* triclinic LaHfSbO4F2 in P-1: ML-DFT-r2SCAN single-crystal elastic constant C12 55 GPa
* tetragonal TiMnIrGa intermetallic in I-4m2: ML-DFT-r2SCAN lowest of the three principal unscreened plasma energies 1.27 eV